Predictions of a model fitted to DFT for known or invented materials:

Formula & Symmetry & Case & Theory & Remark & Result \\
\hline
a-La$_{0.8}$Ba$_{0.2}$O$_{1.4}$ gate dielectric on GaN & - & - & ML-r2SCAN with hybrid band edges & a learned potential made the glass; this method failed a lab check & electron barrier 1.52 eV \\
ScTi$_{3}$Fe$_{8}$ & #160 & (11$\bar{2}$0) facet & ML-RPBE & - & adsorption energy of H by RPBE -0.75 eV \\
GaRh$_{2}$V$_{3}$O$_{12}$ & #2 & - & ML-r2SCAN+U & - & mean electron mass 3.5 electron masses \\
KTa$_{x}$Nb$_{1-x}$O$_{3}$ (x = 0.75)–Ba$_{0.5}$Pb$_{0.5}$Hf$_{0.75}$Ti$_{0.25}$O$_{3}$ heterointerface, (001) orientation, at the in-plane lattice constant of Sr$_{0.5}$Pb$_{0.5}$ZrO$_{3}$ & - & - & an ML model of a dielectric-dependent hybrid + SOC & this method failed a lab check & electron barrier from the first layer into the second 0.86 eV \\
Hf$_{3}$Si$_{2}$ on ZnO(10$\bar{1}$0) & - & - & ML-r2SCAN with HSE06 band edges & this method failed a lab check & electron barrier -0.24 eV \\
2L-PdTeSe & - & - & ML-r2SCAN+rVV10 & this method failed a lab check & work of separation 0.597 J/m² \\
dibismuth trimolybdenum dodecaoxide (Bi$_{2}$Mo$_{3}$O$_{12}$) & #60 & (100) facet & ML-RPBE & - & adsorption energy of H by RPBE 0.51 eV \\
Ge$_{2}$TeAs$_{2}$Pb$_{3}$O$_{16}$ & #12 & - & ML-r²SCAN & without LO-TO splitting & top optical phonon 827 cm⁻¹ \\